# A fitted model's guesses for materials that may not exist

C4H32Ca3O26P2 (space group P-1)
functional: ML-HSE06 hybrid DFT
estimated energy gap: 6.91 eV

CsPbVSe4 (space group P21)
functional: ML-G0W0 with spin-orbit coupling
estimated energy gap: 2.29 eV

trigonal ReB (space group No. 164)
functional: ML-HSE06 hybrid DFT
estimated energy gap: 0.00 eV

triclinic Ga12CsN10ClO6 (space group No. 2)
functional: ML-G0W0 with spin-orbit coupling
estimated energy gap: 3.71 eV

Ra2Ba4Au3Sb3 (space group P-3m1)
functional: ML-HSE06 hybrid DFT
estimated energy gap: 0.92 eV

FrLiTeAsO7 (space group P-1)
functional: ML-HSE06 hybrid DFT
estimated energy gap: 3.65 eV

monoclinic C12H11ClF4Ni2Pd (space group No. 12)
functional: ML-HSE06 hybrid DFT
estimated energy gap: 3.34 eV

orthorhombic Ni9Fe7ErP9 (space group No. 42)
functional: ML-HSE06 hybrid DFT
remark: 4f levels left out
estimated energy gap: 0.00 eV

cubic Pd3SrN16F48 (space group No. 216)
functional: ML-HSE06 hybrid DFT
estimated energy gap: 2.57 eV

cubic WAmBaKO6 (space group No. 216)
functional: ML-HSE06 hybrid DFT
estimated energy gap: 2.17 eV

cubic Zn5Cu3P2Se6 (space group No. 217)
functional: ML-HSE06 hybrid DFT
estimated energy gap: 0.00 eV

rhombohedral MoPbFeAsO6 (space group No. 160)
functional: ML-DD-RSH-CAM with spin-orbit coupling
estimated energy gap: 3.04 eV

C17H12O3S (space group Pa-3)
functional: ML-DD-RSH-CAM
estimated energy gap: 5.32 eV

Ba3Mg7ZnTe11 (space group P1)
functional: ML-HSE06 hybrid DFT
estimated energy gap: 2.59 eV

orthorhombic Be2Cu2GeO5 (space group No. 36)
functional: ML-HSE06 hybrid DFT
estimated energy gap: 2.18 eV

orthorhombic Mn3HTe2Br (space group No. 17)
functional: ML-HSE06+D3
estimated energy gap: 1.99 eV

tetragonal ZrCd2O4 (space group No. 139)
functional: ML-HSE06 hybrid DFT
estimated energy gap: 2.47 eV

orthorhombic MoCa2O5 (space group No. 62)
functional: ML-HSE06 hybrid DFT
estimated energy gap: 3.59 eV

monoclinic UCa3P4 (space group No. 13)
functional: ML-HSE06 hybrid DFT
estimated energy gap: 1.41 eV

rhombohedral MoBe2CsF8 (space group No. 148)
functional: ML-HSE06 hybrid DFT
estimated energy gap: 4.84 eV

rhombohedral MoCu3O3F3 (space group No. 146)
functional: ML-HSE06 hybrid DFT
estimated energy gap: 1.74 eV

RbAg(OH)4 (space group C2/m)
functional: ML-HSE06 hybrid DFT
estimated energy gap: 3.10 eV

trigonal SnY2SiTe6 (space group No. 143)
functional: ML-HSE06 hybrid DFT
estimated energy gap: 1.37 eV

monoclinic Rb4CsH5 (space group No. 12)
functional: ML-HSE06 hybrid DFT
estimated energy gap: 3.70 eV